Neural-network predictions for possibly hypothetical materials:

[ML-r2SCAN meta-GGA] Y9Zr9Ta2NbN24 (space group R-3m): widest phononic band gap = 22 1/cm
[ML-r2SCAN+U] Ba2FeTeO6 (space group I4/mmm, #139): widest phononic band gap = 50 1/cm
[ML-r2SCAN meta-GGA] Cs4K2Pa3F21 (space group F-43m, #216): widest phononic band gap = 77 1/cm
[ML-r2SCAN+U] Y2NiCO6 (space group P21/c, #14): widest phononic band gap = 254 1/cm
[ML-r2SCAN meta-GGA] SrPtVO6 (space group Imm2, #44): widest phononic band gap = 60 1/cm
[ML-r2SCAN+rVV10] Pb2TeSe (space group I41/amd): widest phononic band gap = 0 1/cm
[ML-r2SCAN+U] FrZr2CoSn2F18 (space group P-1, #2): widest phononic band gap = 52 1/cm
[ML-r2SCAN meta-GGA] Hf2U2AlGaCo4 (space group Amm2, #38): widest phononic band gap = 16 1/cm
[ML-r2SCAN+rVV10] Tl2Se2S (space group P21/c, #14): widest phononic band gap = 127 1/cm
[ML-r2SCAN meta-GGA] BeAl2O4 (space group Fd-3m): widest phononic band gap = 16 1/cm
[ML-r2SCAN meta-GGA] B4Ga2O9 (space group P21/c): widest phononic band gap = 144 1/cm
[ML-r2SCAN meta-GGA] Cs5AlO4 (space group Pmmn, #59): widest phononic band gap = 160 1/cm
[ML-r2SCAN meta-GGA] InSbSe4 (space group Imma, #74): widest phononic band gap = 0 1/cm
[ML-r2SCAN+U+rVV10] manganese(IV) fluoride (MnF4) (space group P21/c, #14): widest phononic band gap = 82 1/cm
[ML-r2SCAN+rVV10] Na5InO4 (space group Pmmn, #59): widest phononic band gap = 60 1/cm
[ML-r2SCAN+rVV10] Sr3BiAs (space group Pmmn, #59): widest phononic band gap = 0 1/cm
[ML-r2SCAN+rVV10] lutetium oxide bromide (LuOBr) (space group P4/nmm, #129): widest phononic band gap = 108 1/cm
[ML-r2SCAN meta-GGA] Ti2ZrN2 (space group R-3m): widest phononic band gap = 112 1/cm
[ML-r2SCAN meta-GGA] Nb2B (space group P-31m, #162): widest phononic band gap = 165 1/cm
[ML-r2SCAN+rVV10] Cs2RbPaSe4 (space group P2/m, #10): widest phononic band gap = 9 1/cm
[ML-r2SCAN+rVV10] RaSrCa2Se4 (space group C2/m, #12): widest phononic band gap = 0 1/cm
[ML-r2SCAN+U] FeRhCl6 (space group R-3, #148): widest phononic band gap = 25 1/cm
[ML-r2SCAN meta-GGA] K2PdPtI2O12 (space group P312, #149): widest phononic band gap = 115 1/cm
[ML-r2SCAN+rVV10] Sr2GeSe2S2 (space group P21/m, #11): widest phononic band gap = 77 1/cm